Approximate values from a learned model for real and hypothetical materials (not first-principles results)

Ag (space group Fm-3m), dilute P solute; ML-DFT-r2SCAN; heat of solution from its element: 0.77 eV
In$_{0.0625}$Ga$_{0.9375}$As$_{0.125}$P$_{0.875}$/In$_{0.1875}$Al$_{0.25}$Ga$_{0.5625}$As$_{0.75}$Sb$_{0.25}$ interface, pseudomorphic on Al$_{0.9375}$Ga$_{0.0625}$As(001); ML-HSE06 + SOC (remark: this method failed a lab check); hole barrier from the first layer into the second: -0.57 eV
Ti2CAs (space group P63/mmc), Ti migration by the vacancy mechanism, path: the easiest; ML-r²SCAN on a learned potential's paths; migration barrier: 2.55 eV
Cu$_3$Cr$_4$(PO$_4$)$_6$ (space group No. 2); ML-r²SCAN+U; predicted band gap: 1.17 eV
KMn$_2$HTe$_2$ (space group No. 123); ML-r²SCAN+rVV10; predicted band gap: 1.04 eV
Cr(110)/LaInO$_3$(100); ML-r²SCAN+rVV10 with HSE06 band edges; electron barrier: 0.60 eV
UTeSe (space group No. 62), (100)-oriented surface; ML-DFT-r2SCAN; work function: 5.11 eV
Hf$_3$Sc$_7$Ti$_3$Sn$_3$C$_5$ (space group No. 156); ML-DFT-r2SCAN; formation energy: -0.76 eV/atom
Mn$_2$NiMo$_3$O$_{12}$ (space group No. 15); ML-r²SCAN+U; formation energy: -1.95 eV/atom
Ba6Ti7P9O42 (space group P3); ML-DFT-r2SCAN; bulk modulus: 78 GPa
C$_{13}$H$_9$BiO$_4$ (space group No. 1); ML-r²SCAN+rVV10; mean electron effective mass: 4.0 m_e
NaCu$_5$Br$_6$ (space group No. 156); ML-r²SCAN+rVV10; hole mass: 2.47 m_e
non-crystalline Zn$_{0.62}$Sr$_{0.38}$O$_{0.65}$N$_{0.23}$; ML-r²SCAN+rVV10 (remark: a learned potential made the glass); formation energy: -1.74 eV/atom
Sc$_{14}$V$_3$Ge$_4$RuS$_{18}$ (space group No. 189); ML-optB86b-vdW; predicted band gap: 0.00 eV
CsNpNbTlF$_{16}$ (space group No. 1); ML-DFT-r2SCAN; bulk modulus: 12.6 GPa
InOI (space group No. 88), (100)-oriented surface; ML-DFT-r2SCAN; ionization energy: 6.32 eV
B$_{18}$H$_{16}$Sn$_2$ (space group No. 14); ML-DFT-r2SCAN; bulk modulus: 9.5 GPa
CsSnSbTe$_3$ (space group No. 156); ML-r²SCAN+rVV10; hole mass: 0.56 m_e
LiSeH (space group No. 40); ML-HSEsol; electronic permittivity: 3.21
LaPdP$_3$ (space group No. 107), neutral point defect Vac$_{\mathrm{La}}$, at the La-rich extreme; ML-r²SCAN+rVV10; formation energy: 4.94 eV
Ir$_{15}$Sn$_4$ (space group No. 220), (111)-oriented surface; ML-RPBE; adsorption energy of O by RPBE: 0.51 eV
SnBi (space group No. 194), (10$\bar{1}$1)-oriented surface; ML-DFT-PBEsol; surface energy: 0.42 J/m2
non-crystalline B$_{93}$N$_5$Si$_2$ (mass density 3.354 g cm⁻³); ML-r²SCAN+rVV10 (remark: a learned potential made the glass); formation energy: 0.23 eV/atom
crystalline Mo$_3$VN$_4$/amorphous Al$_2$O$_3$ stack; ML-DFT-r2SCAN (remark: a learned potential made the glass; this method failed a lab check); effective work function: 3.75 eV